Estimated by a model fitted to DFT

Crystal & Method & Remark & Result \\
\hline
P63/mmc Ru(0001) on P-3m1 SrMg2As2(10-11) & ML-estimated r2SCAN+rVV10 & this method failed a lab check: work of separation & ideal work of separation (W$_{sep}$) 1.66 J/m² \\
film of Hf$_{3}$Ge$_{2}$(100) [P4/mbm] on Zn$_{3}$Mo$_{2}$O$_{9}$(001) [P2$_{1}$/m] & ML-estimated r2SCAN+rVV10 & this method failed a lab check: work of separation & ideal work of separation (W$_{sep}$) 2.94 J/m² \\
film of Rh(111) [Fm$\bar{3}$m] on BAs(111)A [F$\bar{4}$3m] & ML-estimated r2SCAN+rVV10 & this method failed a lab check: work of separation & ideal work of separation (W$_{sep}$) 3.84 J/m² \\
film of Pt$_{2}$Si(112) [I4/mmm] on CuTe(001) [Pmmn] & ML-estimated r2SCAN+rVV10 & - & ideal work of separation (W$_{sep}$) 0.94 J/m² \\
film of TbZn(100) [Pm$\bar{3}$m] on Ir$_{2}$P(110) [Fm$\bar{3}$m] & ML-estimated r2SCAN+rVV10 & - & ideal work of separation (W$_{sep}$) 4.19 J/m² \\
film of NiAl(110) [Pm$\bar{3}$m] on Nb$_{3}$Si$_{2}$(110) [P4/mbm] & ML-estimated r2SCAN+rVV10 & - & ideal work of separation (W$_{sep}$) 3.61 J/m² \\
film of Au(100) [Fm$\bar{3}$m] on BAs(100) [F$\bar{4}$3m] & ML-estimated r2SCAN+rVV10 & this method failed a lab check: work of separation & ideal work of separation (W$_{sep}$) 2 J/m² \\
film of W$_{5}$Si$_{3}$(101) [I4/mcm] on TaSb$_{2}$(10$\bar{1}$) [C2/m] & ML-estimated r2SCAN+rVV10 & - & ideal work of separation (W$_{sep}$) 2.36 J/m² \\
Im-3m Nb(110) on Pm-3m CsAu(110) & ML-estimated r2SCAN+rVV10 & this method failed a lab check: work of separation & ideal work of separation (W$_{sep}$) 1.46 J/m² \\
film of ScAs(100) [Fm$\bar{3}$m] on Be(10$\bar{1}$1) [P6$_{3}$/mmc] & ML-estimated r2SCAN+rVV10 & - & ideal work of separation (W$_{sep}$) 1.4 J/m² \\
Ca(111)–rock salt-type BaO(001) interface & ML-estimated r2SCAN+rVV10 & this method failed a lab check: a work of adhesion's change between two substrates & separation work 0.61 J/m² \\
film of Ra(110) [Im$\bar{3}$m] on IrAs$_{3}$(110) [Im$\bar{3}$] & ML-estimated r2SCAN+rVV10 & this method failed a lab check: work of separation & ideal work of separation (W$_{sep}$) 2 J/m² \\
I4/mcm Ta2Si(112) on Pm-3m YAg(111) & ML-estimated r2SCAN+rVV10 & - & ideal work of separation (W$_{sep}$) 3.51 J/m² \\
film of Mo$_{5}$Si$_{3}$(110) [I4/mcm] on Y$_{4}$C$_{5}$(010) [Pbam] & ML-estimated r2SCAN+rVV10 & - & ideal work of separation (W$_{sep}$) 3.62 J/m² \\
film of NiAs(10$\bar{1}$0) [P6$_{3}$/mmc] on PdAs$_{2}$(100) [Pa$\bar{3}$] & ML-estimated r2SCAN+rVV10 & - & ideal work of separation (W$_{sep}$) 1.48 J/m² \\
Sr(001) on CoO-ended PtCoO2(01−11) (delafossite structure) & ML-estimated r2SCAN+rVV10 & this method has passed no lab check, and failed one on pairs that react & separation work 2.49 J/m² \\
film of CuS(0001) [P6$_{3}$/mmc] on Sn(100) [I4$_{1}$/amd] & ML-estimated r2SCAN+rVV10 & - & ideal work of separation (W$_{sep}$) 1.07 J/m² \\
Fm-3m HgF2(110) on R-3m AgInO2(01-12) & ML-estimated r2SCAN+rVV10 & - & ideal work of separation (W$_{sep}$) 1.21 J/m² \\
film of HfH$_{2}$(101) [I4/mmm] on InGa$_{3}$N$_{4}$(010) [Cm] [wurtzite (11-20)] & ML-estimated r2SCAN+rVV10 & this method failed a lab check: work of separation & ideal work of separation (W$_{sep}$) 2.37 J/m² \\
P21/c MoO2(100) on R-3c Zr3O(0001) & ML-estimated r2SCAN+rVV10 & - & ideal work of separation (W$_{sep}$) 3.83 J/m² \\
P63/mmc Os(0001) on Fm-3m Li3Sb(110) & ML-estimated r2SCAN+rVV10 & this method failed a lab check: work of separation & ideal work of separation (W$_{sep}$) 2.26 J/m² \\
film of NdMg$_{2}$(110) [Fd$\bar{3}$m] on PtAs$_{2}$(110) [Pa$\bar{3}$] & ML-estimated r2SCAN+rVV10 & this method failed a lab check: work of separation & ideal work of separation (W$_{sep}$) 2.84 J/m² \\
film of FePd(101) [P4/mmm] on V$_{5}$Si$_{3}$(110) [I4/mcm] & ML-estimated r2SCAN+rVV10 & - & ideal work of separation (W$_{sep}$) 4.07 J/m² \\
film of Fe(100) [Im$\bar{3}$m] on PtAl(111) [P2$_{1}$3] & ML-estimated r2SCAN+rVV10 & - & ideal work of separation (W$_{sep}$) 3.19 J/m² \\